Approximate values: calculated results with some random noise added.

Note that the approximate r²SCAN charge-state transition level (0/−1) referenced to the VBM for a Ta–Al defect pair (Ta(Hf)–Al(Hf)) in hafnium oxide (HfO2) (Pca21) is 4.27 eV.
Property: charge-state transition level (−1/−3) referenced to the VBM; system: a Mg–Al defect pair (Mg(Hf)–Al(Zr)) in ordered Hf0.5Zr0.5O2 (Pc, chemically ordered alloy) (remark: the host may rearrange around Al_Zr–Mg_Hf(-1); Al_Zr–Mg_Hf can rearrange into a lower defect); approximate PBE0 value: 1.74 eV.
The predicted binding energy (neutral defects, positive = bound) for a Zn–Mg defect pair (Zn(In)–Mg(In)) in zinc-blende indium phosphide (F-43m), using approximate HSE, is 0.5 eV.
Result for a Ga–C defect pair (Ga(Si)–C(O)) in quartz (silica) (P3221) (remark: C_O–Ga_Si(+1) has rearranged away from the named sites; C_O–Ga_Si can rearrange into a lower defect), approximate r²SCAN level, binding energy ((C(O)-Ga(Si))• formed from C(O)•• + Ga(Si)′, positive = bound): 4.28 eV.
For sample 10 of the contact of amorphous Ti0.50(Si,Ge)0.50 on Si0.5Ge0.5 with Ge replaced by In at plane 5, site 3 (2 Ge and 2 Si neighbours), we find the approximate r2SCAN (VASP, unrelaxed, k points: 4, spin orbit: False) segregation energy relative to the bulk to be about -0.45 eV.
Within the approximate r2SCAN+rVV10 with HSE06 band edges approximation, the Schottky barrier to the conduction band for the Pb(111)/SnF3(111) contact (remark: this method failed a lab check: a barrier's change between two metals on one substrate) takes the value 0.84 eV.
With exchange and correlation described by approximate HSE, the dopant energy at the interface relative to that in bulk In0.5Al0.5P for interstitial F at the In0.5Al0.5P/In0.5Ga0.5P(001) interface (at a coverage of 1.55 × 10¹⁴ atoms cm⁻²) is -0.1 eV.
With the approximate HSE functional, the metastable charge-state transition level (−1/−2) referenced to the VBM for Al on Si's site next to interstitial Na in alpha-quartz SiO2 (P3221) (remark: the host may rearrange around Al_Si–Na_i(-2); some electrons of Al_Si–Na_i(-2) may be the host's own) works out to 6.48 eV.
In the approximate HSE description of a Sb–P defect pair (Sb(Si)–P(Si)) in diamond cubic silicon, the binding energy (neutral defects, positive = bound) is about -0.35 eV.
The approximate r²SCAN value of the ΔE_seg (bulk Si → interface) for Cu in an interfacial interstitial site of the Si0.75Ge0.25/Si(110) heterostructure (at a coverage of 0.6 × 10¹⁴ atoms cm⁻²) (remark: the alloy is an ordered stand-in) is about -0.03 eV.
For reference, the approximate r2SCAN+rVV10 with HSE06 band edges barrier height for electrons going from WSTe to ZrSe2 for monolayer ZrSe2 stacked on monolayer WSTe (remark: unreliable, as it has next to no gap) is -1.38 eV.
With the approximate r²SCAN functional, the ΔG_seg (bulk → GB) for oxygen in aluminum at 850 K works out to about -0.57 eV.
The approximate HSE functional places the charge-state transition level (−2/−3) referenced to the VBM for a vacancy–vacancy defect pair (V(O)–V(O)) in zircon-type ZrSiO4 at about 5.86 eV.
Q: What is the approximate r2SCAN+rVV10 with HSE06 band edges Schottky barrier to the conduction band for CoAl(110)/MgF2(101) (rutile structure)? A: about 3.39 eV.
In this work, the barrier to long-range migration in three dimensions for interstitial P diffusion in magnesium oxide (MgO) (Fm-3m, rock-salt, 1- charge state) at the approximate r²SCAN level is about 1.38 eV.
